Values estimated by a neural network (not calculations):

ML-r²SCAN+U run on Mg₅AlO₈ [R-3m, no. 166] finished: constant-volume specific heat capacity at 298 K = 0.938 J/(g K)
ML-r2SCAN run on Y3Al5Si3O18 [P31m], at 300 K finished: percentage contribution of tunneling to thermal conductivity = 16.2
ML-r²SCAN+rVV10 run on C7H6ZnF3N4O3S [P21] finished: me* along c = 11.0 m_e
ML-r2SCAN run on MgIn₃Ge₃ [R-3, no. 148] finished: mean atomic volume = 24.7 Å3/atom